| formula | space group | system | functional | result |
|---|---|---|---|---|
| Mn2Ru5Ge2As | P4/mbm, no. 127 | - | ML-r2SCAN meta-GGA | predicted band gap with SOC 0.00 eV |
| copper molybdate | Cmcm, no. 63 | neutral oxygen vacancy defect | ML-r2SCAN meta-GGA | total magnetic moment difference (cell with one vacancy minus perfect cell) 0.497 μ_B |